Learned estimates of DFT results for known or invented materials (not first-principles results).

[ML-r²SCAN] Ni2CoMn (space group I-4m2, #119): maximum plasma energy ħω_p = 5.64 eV
[ML-r²SCAN] ZrBaGe2O7(21-1) surface (space group P21/c, #14): occupied surface-state level above the bulk VBM = 0.92 eV
[ML-r²SCAN] Co6NiAs4 (space group P-6m2): reflectance at a wavelength of 650 nm = 53.2 %
[ML-r²SCAN] Pd9Ag4MgY12 (space group P3m1, #156): −ε1/ε2 at 633 nm = 0.61
[ML-r²SCAN] Na5Ac4AuV6O18 (space group Cm, #8): Young's modulus of elasticity = 172 GPa
[ML-r²SCAN] Sb3Ag5Ga6 (space group Immm, #71): lowest plasmon energy = 12.7 eV
[ML-r²SCAN] FeAlNb2 (space group P4/mmm, #123): reflectance at a wavelength of 633 nm = 56.3 %
[ML-r²SCAN] Pb4Pt2Bi2O11 (space group P-1, #2): sub-bandgap reflectance = 0.203